Estimated by a model fitted to DFT

ML-estimated HSE06 run on c-In2O3, Si_In substitution beside Mo substituting for In (remark: shallow levels aren't counted) finished: +4/+3 level, VBM-referenced = 1.52 eV
ML-HSE06 run on monoclinic ZrO2 (P21/c), substitutional Lu on the Zr site immediately neighbouring the Zn-on-Zr substitution (remark: shallow levels aren't counted) finished: +1/0 charge-state transition energy above the VBM = 0.49 eV